Neural-network predictions for possibly hypothetical materials:

La3ScAu2O (Pmm2) by ML-hybrid DFT (HSE06) => predicted band gap 0.00 eV
SrB4O6F2 (P-1, No. 2) by ML-hybrid DFT (HSE06) => predicted band gap 7.94 eV
CeTh7O16 (Fm-3m, No. 225) by ML-hybrid DFT (HSE06) => predicted band gap 3.62 eV
AgMgO2 (C2/m) by ML-hybrid DFT (HSE06) => predicted band gap 1.11 eV
NaScTiO4 (Pnma) by ML-hybrid DFT (HSE06) => predicted band gap 4.76 eV
LiMg3GeSb (P4/nmm, No. 129) by ML-hybrid DFT (HSE06) => predicted band gap 0.71 eV
lithium thioindate (P-1, No. 2) by ML-GW (G0W0@r2SCAN) => predicted band gap 3.55 eV
Cs3InSb2 (Pnma, No. 62) by ML-hybrid DFT (HSE06) => predicted band gap 1.16 eV
Ba2(O2)F2 (C2/m, No. 12) by ML-GW (G0W0@r2SCAN) => predicted band gap 6.36 eV
Zr3Sn4S14 (Cmmm, No. 65) by ML-DD-r2SCANH with spin-orbit coupling => predicted band gap 1.38 eV
Ba3La8CuF32 (Cm, No. 8) by ML-hybrid DFT (HSE06) => predicted band gap 4.93 eV
Sc3Ag3Sn2GeSe3S6 (P21/c, No. 14) by ML-hybrid DFT (HSE06) => predicted band gap 1.41 eV